# A fitted model's guesses for known or invented materials

Sr15Mn2Ni3Sn35 [P4_2/nmc, tetragonal] by ML-r2SCAN meta-GGA -> E-modulus 69 GPa
Zr9Sc10Se18S2 [P-6m2, hexagonal] by ML-r2SCAN+rVV10 -> E-modulus 156 GPa
Zn2InWO6 [P42/mnm] by ML-r2SCAN+U -> E-modulus 182 GPa
ScHfNi2Al4 [Amm2] by ML-r2SCAN meta-GGA -> E-modulus 211 GPa
Cr2FeGeO6 [R3] by ML-r2SCAN+U -> E-modulus 267 GPa
Cs3InFe4F12 [P-1, triclinic] by ML-r2SCAN+U -> E-modulus 50 GPa
Y2IrPt3Sn4 [P-6m2, hexagonal] by ML-r2SCAN meta-GGA -> E-modulus 66 GPa
Ti2MnCu [Fm-3m, cubic] by ML-r2SCAN meta-GGA -> E-modulus 154 GPa
Hf3Sn [P4/nmm] by ML-r2SCAN meta-GGA -> E-modulus 124 GPa
La5O2Sb2 [Cmce, orthorhombic] by ML-r2SCAN+rVV10 -> E-modulus 73 GPa
Ca4PdSnN2 [Amm2, orthorhombic] by ML-r2SCAN meta-GGA -> E-modulus 75 GPa
ScZr2Rh2 [I4/mmm] by ML-r2SCAN meta-GGA -> E-modulus 111 GPa
Ti3Zn2 [P4/mmm, tetragonal] by ML-DFT (PBEsol) -> E-modulus 135 GPa
YHf4N6 [Cmcm, orthorhombic] by ML-r2SCAN meta-GGA -> E-modulus 350 GPa
YNi4Au [F-43m, cubic] by ML-r2SCAN meta-GGA -> E-modulus 189 GPa
Be2SnSb4Ru6 [Cmcm] by ML-r2SCAN meta-GGA -> E-modulus 214 GPa